| Crystal | Space group | Functional | Mean linear thermal expansion at 300 K [ppm/K] |
|---|---|---|---|
| Sr7MgSiTe10 | P2_1 | ML-r2SCAN+rVV10 | 16 |
| TmFeP | Pnma | ML-DFT (r2SCAN) | 11 |